Machine-learning estimates, not calculations

surrogate r²SCAN+rVV10 predicts that K(110) on NbC(110) (rock salt structure) (remark: this method has passed no lab check, and failed one on pairs that react) has an interfacial cleavage energy of 1.15 J m⁻².
surrogate r²SCAN+rVV10 predicts that rutile-structured TiO₂(101) with a Hf(0001) overlayer (remark: this method failed a lab check: a work of adhesion's change between two substrates) has an interfacial cleavage energy of 3.04 J m⁻².
surrogate r²SCAN+rVV10 gives I-42d ZnSnP2(100) on Pnma SrSnO3(010) a work of separation (WoS) of 1.01 J m⁻².
surrogate r²SCAN+rVV10 predicts that Pb(100) (Fm-3m) deposited on Cr₃C₂(001) (Pnma) has a work of separation (WoS) of 2.12 J m⁻².
surrogate r²SCAN+rVV10 predicts that Pd(001) on B-ended TiB2(0001) (aluminium diboride structure) (remark: this method has passed no lab check, and failed one on pairs that react) has an interfacial cleavage energy of 4.56 J m⁻².
surrogate r²SCAN+rVV10 gives PtTe₂(0001) (P-3m1) deposited on NbAs(103) (I4₁md) a work of separation (WoS) of 0.71 J m⁻².
surrogate r²SCAN+rVV10 gives Pt₂Te₃(0001) (R-3m) deposited on Pt₃Te₄(0001) (R-3m) a work of separation (WoS) of 0.55 J m⁻².
surrogate r²SCAN+rVV10 predicts that MnPd(101) (P4/mmm) deposited on CoGe(100) (C2/m) has a work of separation (WoS) of 3.04 J m⁻².
surrogate r²SCAN+rVV10 gives Fm-3m NdSe(100) on Fd-3m MgCu2(111) a work of separation (WoS) of 1.68 J m⁻².
surrogate r²SCAN+rVV10 predicts that VFeSb(110) (F-43m) deposited on NaTmS₂(10-14) (R-3m) has a work of separation (WoS) of 1.14 J m⁻².
surrogate r²SCAN+rVV10 predicts that YH₂(111) (Fm-3m) deposited on Pt₃Ge(101) (I4/mcm) has a work of separation (WoS) of 2.78 J m⁻².
surrogate r²SCAN+rVV10 gives TlCl(110) (Pm-3m) deposited on RuSb₂(010) (Pnnm) a work of separation (WoS) of 0.58 J m⁻².
surrogate r²SCAN+rVV10 gives Co₂AlSi₂(0001) (P-3m1) deposited on LaSb(100) (Fm-3m) a work of separation (WoS) of 1.51 J m⁻².
surrogate r²SCAN+rVV10 gives V₃Sn(110) (Pm-3n) deposited on C(110) (Fd-3m) (remark: this method failed a lab check: work of separation) a work of separation (WoS) of 6.02 J m⁻².
surrogate r²SCAN+rVV10 predicts that Fm-3m Au(110) on Cmcm LaRh(010) has a work of separation (WoS) of 2.86 J m⁻².
surrogate r²SCAN+rVV10 predicts that Pt(111) (Fm-3m) deposited on Ba₄Sb₂O(001) (I4/mmm) (remark: this method failed a lab check: work of separation) has a work of separation (WoS) of 1.78 J m⁻².
surrogate r²SCAN+rVV10 predicts that ZrTe(10-10) (P-6m2) deposited on MgSc₂S₄(100) (Fd-3m) (remark: this method failed a lab check: work of separation) has a work of separation (WoS) of 0.51 J m⁻².
surrogate r²SCAN+rVV10 gives Ti(0001) (P6₃/mmc) deposited on Co₂Al₉(101) (P2₁/c) a work of separation (WoS) of 3.9 J m⁻².
surrogate r²SCAN+rVV10 gives Mo₅Si₃(100) (I4/mcm) deposited on LaZn₅(11-21) (P6/mmm) a work of separation (WoS) of 3.54 J m⁻².
surrogate r²SCAN+rVV10 gives B₆As(0001) (R-3m) deposited on WSe₂(0001) (P6₃/mmc) a work of separation (WoS) of 0.55 J m⁻².
surrogate r²SCAN+rVV10 gives Ir₂P(100) (Fm-3m) deposited on Ba₃Nb₂O₈(01-12) (R-3m) (remark: this method failed a lab check: work of separation) a work of separation (WoS) of 0.96 J m⁻².
surrogate r²SCAN+rVV10 predicts that CdSe(10-10) (P6₃mc) deposited on MoS₂(0001) (R3m) has a work of separation (WoS) of 0.26 J m⁻².
surrogate r²SCAN+rVV10 gives Imm2 Cu2SnTe3(101) on R-3m SnSb2Te4(0001) (remark: this method failed a lab check: work of separation) a work of separation (WoS) of 0.39 J m⁻².
surrogate r²SCAN+rVV10 gives TlCl(100) (Pm-3m) deposited on LaFeO₃(100) (Pnma) a work of separation (WoS) of 0.34 J m⁻².